Machine-learning estimates, not calculations

ML-estimated r2SCAN+rVV10 predicts that cubic MgS(100) grown on pyrochlore Gd₂Ti₂O₇(100) has a work of separation (WoS) of 0.88 J m⁻².
ML-estimated r2SCAN+rVV10 predicts that Pm-3m SrTiO3(110) on Fm-3m Rb2O(110) has a work of separation (WoS) of 0.74 J m⁻².
ML-estimated r2SCAN+rVV10 predicts that trigonal Ni₂In₃(01-11) grown on fcc Th(110) has a work of separation (WoS) of 2.49 J m⁻².
ML-estimated r2SCAN+rVV10 predicts that P63/mmc Ti2GaN(0001) on F-43m BN(111)A (remark: this method failed a lab check: work of separation) has a work of separation (WoS) of 4.96 J m⁻².
ML-estimated r2SCAN+rVV10 gives monoclinic Al₂O₃(100) grown on orthorhombic AlInN₂(100) [wurtzite (11-20)] a work of separation (WoS) of 0.96 J m⁻².
ML-estimated r2SCAN+rVV10 gives rhombohedral Ti₈C₅(01-12) grown on C15 YPt₂(100) a work of separation (WoS) of 3.05 J m⁻².
ML-estimated r2SCAN+rVV10 predicts that Fd-3m LaMg2(100) on I-42d CuAlTe2(001) (remark: this method failed a lab check: work of separation) has a work of separation (WoS) of 2.25 J m⁻².
ML-estimated r2SCAN+rVV10 predicts that cubic BaSe(100) grown on trigonal La₂O₃(0001) has a work of separation (WoS) of 0.64 J m⁻².
ML-estimated r2SCAN+rVV10 predicts that Pmmm KAuO2(011) on F-43m BeS(111)B has a work of separation (WoS) of 1.26 J m⁻².
ML-estimated r2SCAN+rVV10 gives tetragonal Pd₄S(001) grown on rhombohedral Bi₂Te₂Se(0001) (remark: this method failed a lab check: work of separation) a work of separation (WoS) of 1.52 J m⁻².
ML-estimated r2SCAN+rVV10 predicts that Immm V3B4(001) on I-43d Cu15Si4(100) has a work of separation (WoS) of 4.03 J m⁻².
ML-estimated r2SCAN+rVV10 gives hexagonal Ru(0001) grown on β-Ta₂N(0001) a work of separation (WoS) of 6.25 J m⁻².
ML-estimated r2SCAN+rVV10 gives A15 Nb₃Au(111) grown on rhombohedral Ge₄As₂Te₇(0001) (remark: this method failed a lab check: work of separation) a work of separation (WoS) of 2.8 J m⁻².
ML-estimated r2SCAN+rVV10 predicts that P-3m1 TiTe2(0001) on R-3m RbTmO2(10-14) (remark: this method failed a lab check: work of separation) has a work of separation (WoS) of 0.39 J m⁻².
ML-estimated r2SCAN+rVV10 gives hexagonal Zn(0001) grown on olivine-type BeAl₂O₄(010) (remark: this method failed a lab check: work of separation) a work of separation (WoS) of 0.82 J m⁻².
ML-estimated r2SCAN+rVV10 gives hexagonal Ru₂B₃(10-12) grown on rock-salt KH(100) (remark: this method failed a lab check: work of separation) a work of separation (WoS) of 1.25 J m⁻².
ML-estimated r2SCAN+rVV10 predicts that B2 TiRe(110) grown on cubic LaMg₂(110) has a work of separation (WoS) of 3 J m⁻².
ML-estimated r2SCAN+rVV10 gives Al3Sc(111) on LaGaO3(010) (orthorhombic perovskite structure) (remark: this method failed a lab check: a work of adhesion's change between two substrates) an interfacial cleavage energy of 2.62 J m⁻².
ML-estimated r2SCAN+rVV10 predicts that hcp Er(10-10) grown on C15 YPt₂(111) has a work of separation (WoS) of 3.83 J m⁻².
ML-estimated r2SCAN+rVV10 predicts that orthorhombic PtSi(100) grown on α-CdP₂(110) (remark: this method failed a lab check: work of separation) has a work of separation (WoS) of 1.73 J m⁻².
ML-estimated r2SCAN+rVV10 gives hexagonal TaS₂(0001) grown on orthorhombic Hf₃AlN(010) a work of separation (WoS) of 3.24 J m⁻².
ML-estimated r2SCAN+rVV10 predicts that hexagonal Tm(0001) grown on rhombohedral NaHoS₂(10-11) (remark: this method failed a lab check: work of separation) has a work of separation (WoS) of 1.78 J m⁻².
ML-estimated r2SCAN+rVV10 predicts that R-3m TlBiS2(01-12) on P21/c Ba2Bi2O5(100) has a work of separation (WoS) of 0.75 J m⁻².
ML-estimated r2SCAN+rVV10 predicts that hexagonal Mg(10-10) grown on tetragonal FePt(101) has a work of separation (WoS) of 2.73 J m⁻².